Learned estimates of DFT results for real and hypothetical materials

Within ML-r²SCAN+rVV10, SbSe2 in R-3m is found to have a minimum unscreened ħω_p over polarizations of 2.38 eV.

Within ML-r²SCAN, Sr6YCo(BO3)6 in R-3 is found to have a polaron binding energy for electrons of 330 meV.

rhombohedral MgPtO3 in R3c was studied in ML-r²SCAN, where its phonon contribution to the Helmholtz free energy (T = 100 K) equals 74.8 meV atom⁻¹.

C22H28Br6O9 in R3m was studied in ML-r²SCAN, where its electronic band gap at the r2SCAN level without SOC equals 4.04 eV.

LaAg3Au in I4mm was studied in ML-r²SCAN, where its Fermi-surface rms average of v_F equals 6.07 ×10⁵ m/s.

Within ML-r²SCAN, orthorhombic ordered Zr0.5Hf0.5Mg in Cmmm is found to have a formation energy E_f calculated with spin–orbit coupling (SOC) of 0.06 eV per atom.

CrNi2Ir in P42/mmc was studied in ML-r²SCAN, where its spin polarization ratio at the Fermi energy (absolute value) equals 53.1 %.

In0.3125Al0.4375Ga0.25N/MgZnO (Mg content 37.5%) on GaN(10−10) was studied in ML-HSE06+SOC, where its predicted energy gap of In0.3125Al0.4375Ga0.25N equals 2.73 eV.

Within ML-r²SCAN and r²SCAN+rVV10, C16H26N2S2 in P-1 is found to have an α_el of 19.7 Å³ per formula unit.

Within ML-r²SCAN, monoclinic Rb2GeB4O9 in P2_1 is found to have a predicted hydrostatic deformation potential of the lowest direct gap (dE/d ln V) of -3.56 eV.

Within ML-r²SCAN, monoclinic LaHfSe3 in C2/m is found to have a ρλ product along the best axis of 19.0 ×10⁻¹⁶ Ω m².

triclinic S10H14Br2BiN2O2 in P-1 was studied in ML-r²SCAN+rVV10 shifted to the HSE06 gap, where its 589 nm birefringence equals 0.246.

hexagonal Ba7Gd6NiSe9S3 in P-6 was studied in ML-r²SCAN, where its maximum atomic magnetic moment μ_max equals 7.2 μB.

Within ML-r²SCAN, orthorhombic YTiS3 in Pnma is found to have a C13 of 66 GPa.

triclinic As2Ir5W3Se5S9 in P1 was studied in ML-r²SCAN+rVV10, where its average phonon wavenumber equals 227 cm-1.

Within ML-r²SCAN, trigonal RhRa6Lu2Ta3O18 in P-3 is found to have a density of 9.8 g cm⁻³.

Within ML-r²SCAN, cubic Zn3CdIn12Sb32 in F-43m is found to have a predicted band gap with SOC of 0.00 eV.

Y4Al2Ni2AgSn6 in Ima2 was studied in ML-r²SCAN, where its plasma frequency along the direction where it is lowest equals 2.13 eV.

Within ML-HSE06, Bi3O4(PO3) in P-1 is found to have a predicted smallest direct band-gap energy E_g,dir of 4.22 eV.

Within ML-r²SCAN, rhombohedral Zr4Mn3Al in R-3m is found to have a J_s of 0.471 T.

RbSc6BiP4O21 in P2/c was studied in ML-r²SCAN shifted to the HSE06 gap+SOC, where its 589 nm birefringence equals 0.048.

LiPr2SbO6 in P21/c was studied in ML-r²SCAN shifted to the HSE06 gap, where its E_onset (direct absorption, α = 1/μm) equals 6.16 eV.

Within ML-r²SCAN, orthorhombic MgNb2O6 in Pbcn (at a temperature of 300 K) is found to have a 100 × κ_C/(κ_P + κ_C) of 9.5.

monoclinic Pb2BiNiTe2S3 in Cm (at a temperature of 300 K) was studied in ML-r²SCAN+rVV10, where its 100 × κ_C/(κ_P + κ_C) equals 18.7.

Within ML-r²SCAN, tetragonal ordered Ta1.5Nb0.5Fe in P4/mmm is found to have a plasma frequency along the direction where it is lowest of 2.92 eV.

orthorhombic SrAu3Al2 in Cmcm was studied in ML-r²SCAN, where its Fermi-level density of states equals 0.382 per eV per atom.

Within ML-r²SCAN, tetragonal Al10V3Mo2As5 in I4/mmm is found to have a density of 5.24 g cm⁻³.

Within ML-r²SCAN, monoclinic Rb3Li3At4SeS in Pm is found to have a cohesive energy of the solid of 2.69 eV per atom.

Cs2Rb3IO6 in C2/m was studied in ML-r²SCAN, where its average volume per atom equals 20.7 Å³ per atom.

Zr2TiNbGe2 in Immm was studied in ML-r²SCAN, where its reflectivity for light of wavelength 650 nm equals 54.3 %.

Within ML-r²SCAN, Ba5Fe4Zn4 in I4/m is found to have a reflectivity for light of wavelength 550 nm of 52.0 %.

Within ML-r²SCAN, Ca6Hf3FeAg9Rh2 in P63/mmc is found to have an E of 74 GPa.